ML estimates for real and hypothetical materials

Calculations on NpBiSrO6(0001) surface (space group P-31c) (from the bulk band edges) with ML-HSE06 hybrid DFT yield a VBM depth below vacuum of 5.67 eV.
Calculations on Bi2CaSr2Na2O8(010) surface (space group P21/c) (from the bulk band edges) with ML-r2SCAN meta-GGA yield a VBM depth below vacuum of 4.40 eV.
With ML-r2SCAN meta-GGA, we obtain for BeGaSiO5H(001) surface (space group P21/c) (from the bulk band edges) a VBM depth below vacuum of 8.24 eV.
Calculations on Tb3WO9Cu(10-11) surface (space group P63) (from the bulk band edges) with ML-r2SCAN meta-GGA (remark: 4f levels left out) yield a VBM depth below vacuum of 6.40 eV.
Calculations on SnCaSr(001) surface (space group P4/nmm) (from the bulk band edges) with ML-r2SCAN meta-GGA yield a VBM depth below vacuum of 2.56 eV.
With ML-r2SCAN meta-GGA, we obtain for ZnBeO2(100) surface (space group I-42d) (from the bulk band edges) a VBM depth below vacuum of 6.46 eV.
With ML-HSE06 hybrid DFT, we obtain for the (001) surface of HgZnSe2 (space group P-4m2) (from the bulk band edges) a VBM depth below vacuum of 5.59 eV.
Calculations on the (10-1) surface of Ba3PF3 (space group P21/m) (from the bulk band edges) with ML-HSE06 hybrid DFT yield a VBM depth below vacuum of 2.86 eV.
With ML-r²SCAN+U, we obtain for the (110) surface of GaFeO3 (space group Pnma) (from the bulk band edges) a VBM depth below vacuum of 7.10 eV.
With ML-HSE06 hybrid DFT, we obtain for FeCdS2(11-20) surface (space group R3m) (from the bulk band edges) a VBM depth below vacuum of 6.12 eV.
Calculations on CdBiSbO6(0001) surface (space group P312) (from the bulk band edges) with ML-HSE06 hybrid DFT yield a VBM depth below vacuum of 8.56 eV.
With ML-HSE06 hybrid DFT, we obtain for the (001) surface of Ba2CuPO (space group P21/m) (from the bulk band edges) a VBM depth below vacuum of 1.94 eV.